# Output of a DFT surrogate for real and hypothetical materials

At the ML-r²SCAN+rVV10 with HSE06 band edges level, a TiN(100) [Fm-3m]/RbGeI3(100) [Pm-3m] stack (remark: this method failed a lab check) shows a Φ_Bn of 0.09 eV. At the ML-r²SCAN+rVV10 with HSE06 band edges level, an YSi2(10-10) [P6/mmm]/KLaO2(10-14) [R-3m] stack (remark: this method failed a lab check) shows a Φ_Bn of 1.82 eV. According to ML-r²SCAN+rVV10 with HSE06 band edges, Fd-3m YPt2(111) on C2/c Y2SiO5(11-1) (remark: this method failed a lab check) has a Φ_Bn of 1.82 eV. At the ML-r²SCAN+rVV10 with HSE06 band edges level, an YPt3(110) [Pm-3m]/TaVO5(010) [Pnma] stack (remark: this method failed a lab check) shows a Φ_Bn of 0.05 eV.